Estimated by a model fitted to DFT

SrSb2O6(10-11)/KErS2(0001) interface by ML-predicted r2SCAN+rVV10 → work of separation 0.44 J/m2
NbSe2(0001)/BP(100) interface by ML-predicted r2SCAN+rVV10 (remark: this method failed a lab check: work of separation) → work of separation 1.02 J/m2
Ir2Si(001)/GdTaO4(010) interface by ML-predicted r2SCAN+rVV10 (remark: this method failed a lab check: work of separation) → work of separation 0.96 J/m2
Fd-3m CoAl2O4(100) on I41/amd BaCu2O2(001) by ML-predicted r2SCAN+rVV10 → work of separation 2.39 J/m2
tetragonal MoO2(101)/CuAu3(111) interface by ML-predicted r2SCAN+rVV10 → work of separation 1.87 J/m2
PtSe2(0001)/SiO2(101) [I-42d] interface by ML-predicted r2SCAN+rVV10 (remark: this method failed a lab check: work of separation) → work of separation 0.88 J/m2
Co2MnGa(110)/Sr2Nb2O7(010) interface by ML-predicted r2SCAN+rVV10 (remark: this method failed a lab check: work of separation) → work of separation 1.27 J/m2
F-43m CdSe(110) on I-42d AgAlTe2(110) by ML-predicted r2SCAN+rVV10 → work of separation 0.89 J/m2
CoSi2(111)/Tb(0001) interface by ML-predicted r2SCAN+rVV10 → work of separation 4 J/m2
P6/mmm YSi2(11-20) on Pm-3m ScPt3(110) by ML-predicted r2SCAN+rVV10 → work of separation 3.75 J/m2
R-3c InBO3(10-11) on I41/a BaMoO4(101) by ML-predicted r2SCAN+rVV10 → work of separation 0.74 J/m2
Zr(0001)/NiS(10-11) interface by ML-predicted r2SCAN+rVV10 → work of separation 4.28 J/m2
film of Be(0001) on anti-anatase-type Mo2N(100) by ML-predicted r2SCAN+rVV10 (remark: this method has passed no lab check, and failed one on pairs that react) → work of separation 3.29 J/m2
BaAg5(11-21)/4H SiC(11-20) interface by ML-predicted r2SCAN+rVV10 (remark: this method failed a lab check: work of separation) → work of separation 1.81 J/m2
MnPt(110)/CaMg2Bi2(10-11) interface by ML-predicted r2SCAN+rVV10 (remark: this method failed a lab check: work of separation) → work of separation 1.56 J/m2
MoB(001)/BaAg2(121) interface by ML-predicted r2SCAN+rVV10 → work of separation 1.96 J/m2
Pm-3m BaMoO3(100) on Fd-3m ZnAl2O4(100) by ML-predicted r2SCAN+rVV10 (remark: this method failed a lab check: work of separation) → work of separation 2.48 J/m2
HfGe2(010)/Nb3Te4(10-10) interface by ML-predicted r2SCAN+rVV10 → work of separation 1.81 J/m2
Co2Si(101)/YB2(11-20) interface by ML-predicted r2SCAN+rVV10 → work of separation 3.92 J/m2
Mo3Al2C(100)/NdSb(100) interface by ML-predicted r2SCAN+rVV10 → work of separation 2.13 J/m2
Pt3Ge(101)/Sr(0001) interface by ML-predicted r2SCAN+rVV10 → work of separation 2.79 J/m2
film of NiAl(110) on ZrO2-terminated cubic perovskite-type BaZrO3(001) by ML-predicted r2SCAN+rVV10 (remark: this method failed a lab check: a work of adhesion's change between two substrates) → work of separation 1.26 J/m2
P4/nmm PrOBr(001) on F-43m InSb(100) by ML-predicted r2SCAN+rVV10 → work of separation 0.21 J/m2
LaGa2(10-12)/InGaSb2(001) [zincblende (100)] interface by ML-predicted r2SCAN+rVV10 (remark: this method failed a lab check: work of separation) → work of separation 1.96 J/m2
Fm-3m Al(100) on P-3m1 BaMg2Bi2(0001) by ML-predicted r2SCAN+rVV10 (remark: this method failed a lab check: work of separation) → work of separation 0.85 J/m2
rhombohedral LaAlO3(11-20)/LaGaO3(100) interface by ML-predicted r2SCAN+rVV10 → work of separation 3.43 J/m2
AuSn(10-11)/PbF2(110) interface by ML-predicted r2SCAN+rVV10 (remark: this method failed a lab check: work of separation) → work of separation 0.47 J/m2
Pt(110)/LaPt2(110) interface by ML-predicted r2SCAN+rVV10 → work of separation 4.39 J/m2
TiAlN2(001) [rock salt (100)]/TiW(110) [bcc (110)] interface by ML-predicted r2SCAN+rVV10 → work of separation 3.32 J/m2
NdB6(111)/cubic CdS(110) interface by ML-predicted r2SCAN+rVV10 (remark: this method failed a lab check: work of separation) → work of separation 0.66 J/m2
LaRhO3(001)/Ag2SO4(011) interface by ML-predicted r2SCAN+rVV10 → work of separation 1.46 J/m2
Pm-3m ScAl3(110) on P63/mmc MgMoN2(10-12) by ML-predicted r2SCAN+rVV10 (remark: this method failed a lab check: work of separation) → work of separation 3.19 J/m2